# Output of a DFT surrogate for real and hypothetical materials (not simulated directly)

TiTaAu2Ge4 (P4mm) by ML-r2SCAN => unscreened plasma frequency 3.2 eV
Dy2Fe7NiSn10 (P-6) by ML-r2SCAN => unscreened plasma frequency 2.2 eV
intermetallic Tb2Ir3Al5 (#72) by ML-r2SCAN => unscreened plasma frequency 2.4 eV
intermetallic Ca2LaAg (#99) by ML-r2SCAN => unscreened plasma frequency 2.5 eV
intermetallic La22Mg2Ru3Pt8 (#12) by ML-r2SCAN => unscreened plasma frequency 1.7 eV
intermetallic Mg5Zr10Zn3Ga8 (#71) by ML-r2SCAN => unscreened plasma frequency 2.1 eV
YRuSn2 (P4/mmm) by ML-r2SCAN => unscreened plasma frequency 4.5 eV
intermetallic Ca3Sr2Pt2 (#12) by ML-r2SCAN => unscreened plasma frequency 2.6 eV
NdY35In28HgPt7 (#71) by ML-r2SCAN => unscreened plasma frequency 2.0 eV
Ba4OAu4 (C2/m) by ML-r2SCAN+rVV10 => unscreened plasma frequency 2.4 eV
intermetallic Pd14PtMg (#123) by ML-r2SCAN => unscreened plasma frequency 5.0 eV
Sc5PdIn4 (P4/mmm) by ML-r2SCAN => unscreened plasma frequency 3.5 eV
intermetallic Y2Mn2Al (#166) by ML-r2SCAN => unscreened plasma frequency 2.1 eV
scandium rhodium antimonide (Sc2Rh5Sb) (#55) by ML-r2SCAN, from the Fermi surface => mean free-carrier plasma frequency ωpl 2.9 eV
intermetallic Nb5PdPt4 (#65) by ML-r2SCAN => unscreened plasma frequency 5.8 eV
gadolinium copper iridium oxide (GdCu3Ir4O12) (#204) by ML-r2SCAN+U => unscreened plasma frequency 1.7 eV
Ca10Y15Zr2Sc3Au30 (#71) by ML-r2SCAN => unscreened plasma frequency 3.4 eV
Ti2Ni2AsO6 (C2/m) by ML-r2SCAN+U => unscreened plasma frequency 1.6 eV
strontium cobalt iridium oxide (Sr2CoIrO6) (#12) by ML-r2SCAN+U => unscreened plasma frequency 1.2 eV
intermetallic MnFePtAl (#216) by ML-r2SCAN => unscreened plasma frequency 3.4 eV
Hf4Zr4Si7Ge (Pmmm) by ML-r2SCAN => unscreened plasma frequency 3.6 eV
La3BCo12 (#38) by ML-r2SCAN => unscreened plasma frequency 2.1 eV
intermetallic La18Ta3Ni6Pd5 (#139) by ML-r2SCAN => unscreened plasma frequency 2.0 eV
intermetallic Y4NiBi (#11) by ML-r2SCAN => unscreened plasma frequency 1.7 eV
intermetallic BaScPt2Ga2 (#164) by ML-r2SCAN => unscreened plasma frequency 4.3 eV
Pd8Sb2P (#12) by ML-r2SCAN => unscreened plasma frequency 4.2 eV
Mg5Ga14Pt6Au2 (Imm2) by ML-r2SCAN => unscreened plasma frequency 4.7 eV
SrZr3Al4 (Pmm2) by ML-r2SCAN => unscreened plasma frequency 2.6 eV
Pu7CCl12 (#146) by ML-r2SCAN => unscreened plasma frequency 0.3 eV
Sc15IrC8 (P3m1) by ML-r2SCAN => unscreened plasma frequency 1.4 eV
intermetallic ScCuAl5 (#123) by ML-r2SCAN => unscreened plasma frequency 5.4 eV
intermetallic Tc4Al3 (#139) by ML-r2SCAN => r2SCAN plasma frequency 3.5 eV